Surrogate-model predictions

crystal, method, remark, W_sep [J m-2]
ZnIn2Se4 (100)/tetragonal BaTiO3 (100), ML-estimated r²SCAN+rVV10, -, 0.3
ZrSi (010)/ThIr5 (10-10), ML-estimated r²SCAN+rVV10, -, 4.2
AlGaN2 (100) [wurtzite (11-20)]/Er2O2Se (0001), ML-estimated r²SCAN+rVV10, -, 1.9
PrMg (100)/NiSb (10-10), ML-estimated r²SCAN+rVV10, -, 2.5
HfRu (100)/Bi2S3 (100), ML-estimated r²SCAN+rVV10, this method failed a lab check: work of separation, 2.9
Ru2Si (100)/hexagonal MoS2 (0001), ML-estimated r²SCAN+rVV10, this method failed a lab check: work of separation, 1.7
SrTl (110)/NaLuS2 (10-14), ML-estimated r²SCAN+rVV10, this method failed a lab check: work of separation, 0.7
Li (100)/BaMoO4 (112), ML-estimated r²SCAN+rVV10, this method failed a lab check: work of separation, 1.2
P6222 NbSi2(0001) on P4/mmm TiAl(101), ML-estimated r²SCAN+rVV10, -, 4.2
I4/mmm In(110) on I4/mcm Hf2Ge(101), ML-estimated r²SCAN+rVV10, -, 2.1
ErMg (100)/WO3 (001), ML-estimated r²SCAN+rVV10, this method failed a lab check: work of separation, 4.5
Mg (0001)/CaTiO3 (100), ML-estimated r²SCAN+rVV10, this method failed a lab check: work of separation, 1
P4/mmm CoPt(001) on P6/mmm TiB2(10-11), ML-estimated r²SCAN+rVV10, -, 4.5
Cd (0001)/Ta2Si (112), ML-estimated r²SCAN+rVV10, -, 2.1
Fd-3m Bi2Ir2O7(110) on F-43m NiMnSb(110), ML-estimated r²SCAN+rVV10, -, 2.9
Fm-3m Cu(100) on Cmc21 MoP2(010), ML-estimated r²SCAN+rVV10, -, 2.3